All results below come from a machine-learned surrogate that estimates what the named method would give; none is a calculation or measurement. Some random noise has been added.

As for Ru incorporated on the Ge sublattice paired with Au at an interstitial site in zinc-blende Si0.5Ge0.5 (#216, an ordered alloy), the pair binding energy (neutral defects, energy cost of separating the pair) with surrogate DFT-HSE06 comes out at 1.42 eV.
Property: overall cluster binding energy (all species neutral, positive when more stable than the fully separated parts); system: the SBi2V cluster in diamond cubic Si (Fd-3m); surrogate DFT-HSE06 value: 6.92 eV.
For interstitial Na next to interstitial Ta in diamond-cubic Ge (Fd-3m), we find the surrogate DFT-HSE06 E_bind (neutral pair from neutral constituents, positive = bound) to be 0.5 eV.
According to surrogate DFT-HSE06, the association energy for neutral defects (> 0 is attractive) for the silver-copper pair (Ag_Si–Cu_i) in diamond cubic Si (Fd-3m) equals 1.4 eV.
In surrogate DFT-HSE06, the interstitial trapping energy (energy before capture minus energy after, neutral charge states throughout) associated with B at an interstitial site bound to a vacancy decorated with one Se on adjacent substitutional sites in silicon is 5.9 eV.
The surrogate DFT-HSE06 result for the binding energy of the added interstitial of the H interstitial attached to a cluster of three Te substituted next to a vacancy in diamond-cubic Ge (remark: all defects neutral) is about 1.9 eV.
The surrogate DFT-HSE06 full dissociation energy (cost of separating the cluster into a vacancy and individual dopants, all neutral) for a vacancy with two Sb and two In on neighbouring lattice sites in diamond-cubic germanium is 4.72 eV.
For the pairing energy (> 0 is attractive) for neutral pair from neutral constituents for the Na-Ti pair (Na_i–Ti_i) in diamond-cubic germanium, the surrogate DFT-HSE06 value is 0.79 eV.
In the surrogate DFT-HSE06 description of the Cu(Si)-Sn(Si) complex in Si, the binding energy (positive if they attract) (between neutral defects) is 0.5 eV.
For the Au(Si)–Fe(Si) center in zinc blende SiGe (ordered arrangement of the alloy atoms), the pairing energy for neutral pair from neutral constituents (energy cost of separating the pair) expected from surrogate DFT-HSE06 is 0.79 eV.
In surrogate DFT-HSE06, the incremental interstitial binding energy associated with the As4V cluster in diamond-cubic Ge (Fd-3m) with an extra O atom between lattice sites attached (remark: all defects neutral) is 0.6 eV.
Going by surrogate DFT-HSE06, the binding energy (positive if they attract) (between neutral defects) for a pair made of an interstitial Pd atom and Ge-site vanadium in zinc-blende SiGe (long-range-ordered alloy) should be 1.2 eV.
